Machine-learning estimates, not calculations

Fm-3m Rh(100) on P63/mcm Zr5Al3C(10-10) by surrogate r²SCAN+rVV10 -> ideal work of separation 5.59 J/m²
C (110) (Fd-3m) covered by HoN (100) (Fm-3m) by surrogate r²SCAN+rVV10 -> ideal work of separation 1.82 J/m²
Pnnm RuP2(010) on Aem2 Bi2TeO5(100) by surrogate r²SCAN+rVV10 -> ideal work of separation 0.72 J/m²
Sr₂PdO₃ (001) (Immm) covered by LiTl (111) (Pm-3m) by surrogate r²SCAN+rVV10 (remark: this method failed a lab check: work of separation) -> ideal work of separation 1.24 J/m²
Hf₂S (10-10) (P6₃/mmc) covered by Ga (111) (Cmce) by surrogate r²SCAN+rVV10 -> ideal work of separation 2.19 J/m²
GaAs (110) (F-43m) covered by ScSi (111) (Cmcm) by surrogate r²SCAN+rVV10 (remark: this method failed a lab check: work of separation) -> ideal work of separation 1.31 J/m²
Mg (10-10) (P6₃/mmc) covered by TiSe (10-10) (P6₃/mmc) by surrogate r²SCAN+rVV10 -> ideal work of separation 0.93 J/m²
In (101) on top of SnO₂ (101) (rutile type) by surrogate r²SCAN+rVV10 (remark: this method failed a lab check: a work of adhesion's change between two substrates) -> ideal work of separation 1.35 J/m²
Mo₂B (001) (I4/mcm) covered by ScAl₃ (110) (Pm-3m) by surrogate r²SCAN+rVV10 -> ideal work of separation 3.75 J/m²
Al (100) (Fm-3m) covered by Ta₃B₂ (111) (P4/mbm) by surrogate r²SCAN+rVV10 -> ideal work of separation 3.73 J/m²
R-3m KTbS2(0001) on C2/m As2Te3(100) by surrogate r²SCAN+rVV10 -> ideal work of separation 0.27 J/m²
TaAs (001) (I4₁md) covered by Ni₂Si (101) (Pnma) by surrogate r²SCAN+rVV10 -> ideal work of separation 4.67 J/m²
R-3m Ba3As2O8(01-15) on P-3m1 SrMg2Bi2(10-11) by surrogate r²SCAN+rVV10 -> ideal work of separation 0.75 J/m²
Na₂S (111) (Fm-3m) covered by Tl₂PtCl₆ (111) (Fm-3m) by surrogate r²SCAN+rVV10 -> ideal work of separation 0.39 J/m²
PbTiO₃ (210) (P4mm) covered by CaBr₂ (010) (Pnnm) by surrogate r²SCAN+rVV10 -> ideal work of separation 0.85 J/m²
CuZn (110) on top of YF₃ (001) (β-YF3 type) by surrogate r²SCAN+rVV10 (remark: this method failed a lab check: a work of adhesion's change between two substrates) -> ideal work of separation 0.57 J/m²
Co(0001) on CaTiO3(100) (orthorhombic perovskite structure) by surrogate r²SCAN+rVV10 (remark: this method failed a lab check: a work of adhesion's change between two substrates) -> ideal work of separation 1.29 J/m²
P21/m Nb2Se3(10-1) on P-3m1 PtTe2(0001) by surrogate r²SCAN+rVV10 -> ideal work of separation 0.38 J/m²
AlP (111)A (F-43m) covered by Ta (111) (Im-3m) by surrogate r²SCAN+rVV10 (remark: this method failed a lab check: work of separation) -> ideal work of separation 3.78 J/m²
BeS (110) (F-43m) covered by Pb (100) (Fm-3m) by surrogate r²SCAN+rVV10 (remark: this method failed a lab check: work of separation) -> ideal work of separation 0.36 J/m²
CaSe (100) (Fm-3m) covered by Re (0001) (P6₃/mmc) by surrogate r²SCAN+rVV10 (remark: this method failed a lab check: work of separation) -> ideal work of separation 1.26 J/m²
InTe (111) (Fm-3m) covered by YSi₂ (001) (I4₁/amd) by surrogate r²SCAN+rVV10 -> ideal work of separation 1.07 J/m²
Y₂Si₂O₇ (010) (C2/m) covered by Ge (111) (Fd-3m) by surrogate r²SCAN+rVV10 -> ideal work of separation 0.69 J/m²
GdVO₄ (110) (I4₁/amd) covered by MoTe₂ (0001) (P6₃/mmc) by surrogate r²SCAN+rVV10 -> ideal work of separation 0.3 J/m²
R-3m CsICl2(01-12) on Fm-3m NaF(100) by surrogate r²SCAN+rVV10 -> ideal work of separation 0.16 J/m²
Ca₂SnO₄ (010) (Pbam) covered by Ag (110) (Fm-3m) by surrogate r²SCAN+rVV10 (remark: this method failed a lab check: work of separation) -> ideal work of separation 1.11 J/m²
Sr₂GeSe₄ (100) (Ama2) covered by Nb₃Te₄ (10-10) (P6₃/m) by surrogate r²SCAN+rVV10 (remark: this method failed a lab check: work of separation) -> ideal work of separation 0.78 J/m²
Os (10-11) (P6₃/mmc) covered by Hf₃Ge₂ (100) (P4/mbm) by surrogate r²SCAN+rVV10 -> ideal work of separation 4.78 J/m²
Im-3m Fe(100) on F-43m ZnTe(100) by surrogate r²SCAN+rVV10 (remark: this method failed a lab check: work of separation) -> ideal work of separation 1.7 J/m²
TiAlN₂ (110) (P4/mmm) [rock salt (100)] covered by TiN (100) (Fm-3m) by surrogate r²SCAN+rVV10 -> ideal work of separation 3.54 J/m²
NdPt₂ (110) (Fd-3m) covered by Fe₄N (100) (Pm-3m) by surrogate r²SCAN+rVV10 -> ideal work of separation 3.57 J/m²
Cu₃Au (100) (Pm-3m) covered by YB₁₂ (100) (Fm-3m) by surrogate r²SCAN+rVV10 -> ideal work of separation 3.51 J/m²